Surrogate-model predictions

Within ML-predicted HSE06, a complex of As replacing a Ti atom and P on the Ti site in anatase TiO2 (remark: shallow levels aren't counted) is found to have a location of ε(+2/0) above the valence band edge of 3.26 eV.
Within estimated HSE06, a complex of a P_O substitution and a H_i interstitial in HfO2 (Pca21) (remark: shallow levels aren't counted) is found to have a thermodynamic +8/+6 level above the valence band of 1.01 eV.
Within ML-estimated HSE06, a nearest-neighbor pair of the carbon vacancy and bismuth replacing a carbon atom in 3C-SiC (remark: shallow levels aren't counted) is found to have a transition level for +2/+1 relative to the VBM of 1.21 eV.
Within ML-HSE06, the P_Hf-Sn_Hf pair in hafnon, HfSiO4 (remark: shallow levels aren't counted) is found to have a ε(+1/-1) referenced to the valence band edge of 4.47 eV.
Mn on B's site next to Zn on B's site in h-BN (P63/mmc) was studied in surrogate HSE06 (remark: shallow levels aren't counted), where its thermodynamic -1/-2 level above the valence band equals 4.32 eV.
Te occupying one O site in the first coordination shell of C substituting for O in bixbyite In2O3 was studied in ML-HSE06 (remark: shallow levels aren't counted), where its +8/+6 level relative to the VBM equals 0.06 eV.
Within ML-HSE06, K at a site normally held by Zr next to Zr on the O sublattice in monoclinic ZrO2 (remark: shallow levels aren't counted) is found to have a thermodynamic charge transition level (-1/-2) from the valence band of 4.28 eV.
Within ML-HSE06, Na on Ga's site next to interstitial Ni in zinc-blende GaSb (remark: shallow levels aren't counted) is found to have a transition level above valence band (0/-1) of 0.12 eV.